Calculated results with some random noise added

Ge, substitutional N (N_Ge) / approximate HSE06 / (-/0) acceptor level above the valence band: 0.49 eV
bixbyite In2O3 in Ia-3, Hf on In's site next to a vacancy of In / approximate HSE06 / binding energy (positive = bound) for Hf_In⁺ + V_In³⁻ -> (Hf_In–V_In)²⁻: 1.11 eV